At the ML-HSE06 level, cubic yttrium fluoride [No. 221] shows a predicted smallest direct gap of 9.2 eV.
According to ML-r2SCAN+rVV10, orthorhombic NiLa2Se4 [No. 62] has a predicted smallest direct gap of 0.7 eV.
According to ML-HSE06, orthorhombic ordered Ca0.5Sr1.5Si [No. 31] has a predicted smallest direct gap of 0.7 eV.
At the ML-r²SCAN level, trigonal La5Se2O3F5 [No. 156] shows a predicted smallest direct gap of 3.0 eV.
At the ML-HSE06 level, cubic SrPaF6 [No. 225] shows a predicted smallest direct gap of 3.3 eV.
At the ML-r2SCAN+rVV10 level, Ca4Ti3O10 [Pmma] shows a predicted smallest direct gap of 2.6 eV.
According to ML-r2SCANh, monoclinic ordered Zn2Si0.4Ge0.6Te4 [No. 10] has a predicted smallest direct gap of 1.1 eV.
According to ML-HSE06, orthorhombic Rb2LaHfO3N [No. 25] has a predicted smallest direct gap of 2.9 eV.